A F-on-Se substitution (F_Se) in hexagonal Se1 Te2 [#186] was studied in ML-r2SCAN+rVV10 with HSE06 band edges (remark: further charges may be stable), where its transition level above valence band (+1/0) equals 0.77 eV.